* Bi1 Sb4 Te2 [R3̄m]: ML-r2SCAN interband part of Im ε(ω) at a photon energy of 1.25 eV 41.7